According to ML-r2SCAN, CdBiS2Br (C2/m) has a static dielectric constant κ of 35.